Values estimated by a neural network for possibly hypothetical materials (not calculations)

[ML-r2SCAN + SOC] ErBMoPdO6 [Ama2]: valence spin splitting coefficient α = 0.0962 eV Å
[ML-r²SCAN] GdPdP [P63/mmc]: rms Fermi velocity = 4.83 ×10⁵ m/s
[ML-r2SCAN+rVV10 shifted to the HSE06 gap] AgAt (silver astatide) [P-3m1, no. 164]: birefringence at 589 nm = 0.069
[ML-HSE06] CsLuHgTe3 [Cmcm], N on Hg's site (remark: further charges may be stable): transition level below conduction band (0/-1) = 1.05 eV